CoRh2IrO8 (space group P2/m), neutral O vacancy, O-rich
functional: ML-r²SCAN+U
formation energy: 2.31 eV

C12H12CdN4O5S (space group P-1)
functional: ML-r²SCAN+rVV10
hole effective mass m_h*: 9.5 m_e

amorphous Te16Ti10.4Al8.3O65.3
functional: ML-r²SCAN+rVV10
remark: a learned potential made the glass
formation energy relative to the pure elements: -2.20 eV atom⁻¹

CaHf4(PO4)6 (space group P3)
functional: ML-r²SCAN
ΔE_f: -3.04 eV atom⁻¹

Cr5B4 (space group Pmmn)
functional: ML-r²SCAN
ω_p: 2.20 eV

Ca2ZrS4 (space group Pnma), temperature: 300
functional: ML-r²SCAN+rVV10
isotropic average of the lattice thermal conductivity tensor at 300 K without isotopic disorder (phonon Boltzmann equation, r2SCAN meta-GGA): 3.6 W/m-K

RbCrV2O7 (space group P2/c)
functional: ML-r²SCAN+U and HSE06
electronic contribution to the dielectric constant: 4.20

Ag7Ru3 (space group C2/m)
functional: ML-r²SCAN
estimated band gap: 0.00 eV

LiAcOTe (space group P4/nmm)
functional: ML-r²SCAN and HSE06
static dielectric constant ε_0: 14.8

Ba6S5 (space group C2/m), (101) facet
functional: ML-r²SCAN+rVV10
E_vac − E_F: 2.02 eV

A15 Nb3Sb, (100) facet
functional: ML-r²SCAN+rVV10
E_vac − E_F: 3.89 eV

NaLiSb (space group P-62m), (30-32) facet
functional: ML-r²SCAN+rVV10
γ_surf: 0.55 J m-2

film of largely disordered Al3Cd on amorphous ZrO2, with 2 O/nm² at the interface
functional: ML-r²SCAN
remark: a learned potential made the glass; this method failed a lab check
EWF: 3.53 eV

rhombohedral RbSmS2 (0001) grown on trigonal SrMg2As2 (10-11)
functional: ML-r²SCAN+rVV10 with HSE06 band edges
remark: 4f levels left out
valence band offset (RbSmS2 relative to SrMg2As2): 0.58 eV

cubic TmAu (111) grown on rhombohedral CaMgC2O6 (10-14)
functional: ML-r²SCAN+rVV10
remark: this method failed a lab check
interface separation energy: 1.11 J m-2

Be7H2C13 (space group Pnnm)
functional: ML-r²SCAN
average linear thermal expansion coefficient at 300 K: 5.1 ×10⁻⁶ K⁻¹

Li (110) deposited on rhenium diboride-type ReB2 (10−10)
functional: ML-r²SCAN+rVV10
remark: this method failed a lab check
work of interfacial separation per unit area: 2.93 J m-2

cubic Li2S (110) grown on cubic Si (110), coincidence cell 4
functional: ML-r²SCAN+rVV10
remark: this method failed a lab check
interface separation energy: 1.39 J m-2

amorphous gallium-germanium-selenium (27 at.% Ga, 46 at.% Ge and 27 at.% Se)
functional: ML-r²SCAN+rVV10
remark: a learned potential made the glass
E-modulus: 69 GPa

TiPd4Sn (space group C2/m)
functional: ML-r²SCAN
bulk modulus: 165 GPa

a-SiO2/a-HfO2 (oxide layer: 75% Ac + 25% Ce)
functional: ML-r²SCAN
remark: a learned potential made the glass; this method failed a lab check; the HfO2 is largely crystalline
shift in threshold voltage: -0.563 V

Ti3Al5 (space group I4/mmm), Al–Ti exchange defect, charge: 0
functional: ML-r²SCAN
total energy change on exchanging the positions of two nearby atoms: 1.16 eV

La2MgTcO6 (space group P-1), (010) facet
functional: ML-RPBE
CO adsorption energy using the revised PBE functional of Hammer, Hansen and Nørskov: -0.84 eV

amorphous germanium-silicon-tellurium (71 at.% Ge, 9 at.% Si and 20 at.% Te)
functional: ML-r²SCAN
remark: a learned potential made the glass
ε(0): 23.0